Task: estimate the ML-r2SCAN with HSE06's shift result for non-crystalline In0.61Sn0.25Ti0.14Ox (remark: a learned potential made the glass; this method failed a lab check).
Answer: predicted Tauc gap 2.7 eV

Q: What does ML-DFT-r2SCAN give for a (104)-oriented surface of RhNiLaAs2 in P4/nmm?
A: The adsorption energy of CO by r2SCAN is -1.7 eV.